Surrogate-model predictions for possibly hypothetical materials (not simulated directly).

Q: What does ML-r²SCAN give for NH4KI2 (P-6c2)?
A: The electron effective mass m* is 0.34 mₑ.